Within ML-r²SCAN, a dilute Ga dopant in Zr (space group P6_3/mmc) is found to have a ΔH_sol (elemental solute reference) of -0.88 eV.

Within ML-r²SCAN, Sr3Nb in contact with amorphous HfSiO4 (remark: a learned potential made the glass) is found to have a work of separation with slabs frozen at the interface geometry of 2.68 J m⁻².

Within ML-HSE06, (O2)TaF6 (space group P-1) is found to have an electronic dielectric constant of 2.44.

an YNbO4 (22-1)/Zr2N2S (0001) junction was studied in ML-r2SCAN+rVV10 (remark: this method failed a lab check), where its work of separation per unit area equals 2.08 J m⁻².

Within ML-r2SCAN with HSE06's shift, melt-quenched amorphous (Al2O3)0.8(Sc2O3)0.2 (remark: a learned potential made the glass; this method failed a lab check) is found to have an estimated Tauc band gap of 5.94 eV.

Ca2GaSbO6 (space group I4/m) was studied in ML-r²SCAN, where its electronic dielectric permittivity εel (r2SCAN meta-GGA) equals 3.89.

Within ML-r²SCAN, a neutral vacant Ga site in Sr2Y2Ga5Ir3S11 (space group P2_13) (Ga-rich) is found to have an energy of formation of 2.19 eV.

A (100)-oriented surface of NaGaSb2 (space group P2_1/c) (from the bulk band edges) was studied in ML-HSE06, where its IP equals 3.63 eV.